Estimated by a model fitted to DFT

Formula; Space group; System; Theory; Migration barrier [eV]
ZrN; Fm-3m; Al migration by the vacancy mechanism, rock-salt, on N's site, paired with a vacancy of N; ML-predicted r2SCAN; 4.46
bixbyite indium oxide; -; interstitial H (H(i)) diffusion, singly positive; surrogate r2SCAN; 0.87
rutile titanium dioxide; -; migration of the Mn(Ti)–V(Ti) pair, singly negative; ML-predicted HSE06; 1.96
rhombohedral lanthanum aluminate; -; interstitial Ga (Ga(i)) diffusion, singly positive; estimated HSE06; 1.17
ZrSiO4; I41/amd; Te migration by the interstitial mechanism, zircon-type, charge +2; ML-r2SCAN; 0.97
bixbyite yttrium oxide; -; interstitial W (W(i)) diffusion, triply positive; estimated r2SCAN; 2.16
Ge; Fd-3m; Au migration by the interstitial mechanism, diamond-cubic, charge -1; ML-predicted r2SCAN; 0.53
gallium arsenide; -; interstitial Hf (Hf(i)) diffusion, net charge +4; ML-estimated HSE06; 2.23
hexagonal lanthanum oxide; -; interstitial Cu (Cu(i)) diffusion, net charge 0; surrogate r2SCAN; 0.53
tetragonal tin monoxide; -; interstitial Be (Be(i)) diffusion, doubly positive; ML-r2SCAN; 0.74
3C-silicon carbide; -; interstitial Ta (Ta(i)) diffusion, doubly positive; ML-r2SCAN; 1.96
zinc selenide; -; interstitial Br (Br(i)) diffusion, singly positive; ML-r2SCAN; 0.76